Values estimated by a neural network for possibly hypothetical materials (not calculations):

crystal	space group	case	functional	remark	result
Cu2HgGeSeS3	Cm	Ga on S's site	ML-r²SCAN with HSE06 band edges	further charges may be stable	transition level ε(+1/0) measured from the VBM 0.75 eV
amorphous Si₃₂.₆Sr₄.₄Ba₂.₈O₃₆.₂N₂₄.₁	-	-	ML-r²SCAN+rVV10	a learned potential made the glass	elastic modulus 106 GPa
orthorhombic Ba₂SnS₄ (barium tin sulfide)	#62	(010) face, from the bulk band edges	ML-HSE06 hybrid DFT	-	VBM depth below vacuum 6.31 eV
tetragonal NdGdZn intermetallic	#129	-	ML-r²SCAN+rVV10	-	rigidity modulus 25.1 GPa
Im-3m Mo(110) on I4mm BaSrTi2O6(110) [perovskite (100)]	-	-	ML-r²SCAN+rVV10 with HSE06 band edges	this method failed a lab check	φBn 0.22 eV
tetragonal Ba₄MgTeS₄	#87	-	ML-r2SCAN meta-GGA	-	electronic dielectric permittivity εel (r2SCAN meta-GGA) 4.88
triclinic C₃H₁₄N₂O₁₁S₂U	#2	-	ML-r²SCAN+rVV10	-	electron band mass 45 m0
monoclinic sodium orthotantalate (Na₃TaO₄)	#12	-	ML-r2SCAN meta-GGA	-	electron band mass 2.03 m0
amorphous (Te₀.₅₂Ti₀.₄₈)O₂	-	-	ML-r²SCAN with HSE06's shift	a learned potential made the glass; this method failed a lab check	predicted optical band gap (Tauc) 3.61 eV
monoclinic BaSrCu₂S₃ (barium strontium copper sulfide)	#5	-	ML-r2SCAN meta-GGA	-	electronic contribution to the dielectric constant 6.27
orthorhombic PtSnTe (platinum tin telluride)	#29	(010) face	ML-r2SCAN meta-GGA	-	surface energy 0.51 J/m²
orthorhombic Ta₅W₄C₂ (tantalum tungsten carbide)	#65	-	ML-r2SCAN meta-GGA	-	predicted Eg 0.00 eV
orthorhombic cesium bromate (CsBrO₃)	#59	(100) face	ML-r²SCAN+rVV10	-	VBM depth below vacuum 6.27 eV
(01-18)-oriented rhombohedral CuIn₄SbS₈ surface	#160	-	ML-r2SCAN meta-GGA	-	surface energy 0.30 J/m²
FeP₂(101)/BaO(100) stack	-	-	ML-r²SCAN+rVV10 with HSE06 band edges	-	VBO (FeP₂ relative to BaO) 1.29 eV
tetragonal Ra₂Ba₂O(O₂)₃	#129	-	ML-r2SCAN meta-GGA	without LO-TO splitting	highest Γ-point phonon frequency 963 1/cm
monoclinic silver tantalate (AgTaO₃)	#12	Vac(O)× center, O-rich	ML-r2SCAN meta-GGA	-	formation enthalpy 4.01 eV
rhombohedral Si₁₉Te₈	#161	Sb(Te) center	an ML model of the study of a defect (r²SCAN, against HSE06's band edges)	further charges may be stable	defect formation energy at mid-gap under the most favorable growth conditions 0.51 eV
rhombohedral Ni₆BN	#166	-	ML-HSE06 hybrid DFT	-	predicted Eg 0.00 eV
hexagonal KGdYF₇ (potassium gadolinium yttrium fluoride)	#189	(10-10) face	ML-r2SCAN meta-GGA	-	surface energy 0.54 J/m²
amorphous Si₂₆.₉La₆Al₄.₅O₄₈.₈N₁₃.₈	-	-	an ML model of a learned potential	-	mass density (ρ) 3.26 g cm⁻³
In(101) bonded to SiC(10−10) (4H structure)	-	-	ML-r²SCAN+rVV10 with HSE06 band edges	-	φBn 1.63 eV
orthorhombic SrAlScO₄ (strontium aluminum scandium oxide)	#62	-	ML-r2SCAN meta-GGA	-	electronic dielectric permittivity εel (r2SCAN meta-GGA) 3.61
Zr2Pt3W	P-1	(112) surface	ML-r2SCAN meta-GGA	-	surface energy 2.07 J/m²
trigonal Cs₃YBi₂O₆ (cesium yttrium bismuth oxide)	#164	-	ML-r²SCAN+rVV10	-	mh* 1.97 m0
orthorhombic Y₃RhIr₂PtIn₂	#38	-	ML-r2SCAN meta-GGA	-	ΔHf -0.89 eV atom⁻¹
NaCuHfS3	Cmcm	-	ML-r2SCAN meta-GGA	-	rigidity modulus 26.6 GPa
rhombohedral SbGaN₂	#160	N(Sb) center	ML-r²SCAN with HSE06 band edges	further charges may be stable	transition level ε(+1/0) measured from the VBM 0.36 eV
cubic sodium sulfide (Na₂S)	#225	Hᵢ center	ML-r²SCAN with HSE06 band edges	further charges may be stable	transition level ε(+1/0) measured from the VBM 2.16 eV
amorphous S63Sn13Ni13Sb11 oxide	-	-	ML-r²SCAN+rVV10	a learned potential made the glass	formation energy relative to the pure elements -1.76 eV atom⁻¹
monoclinic SrMo₃O₆(CrO₄)₂	#11	-	ML-r²SCAN+U and HSE06	-	electronic contribution to the dielectric constant 4.28
hexagonal hafnium (Hf)	#194	dilute limit of Cu doping	ML-r2SCAN meta-GGA	-	solution energy referenced to the solute's elemental chemical potential 0.66 eV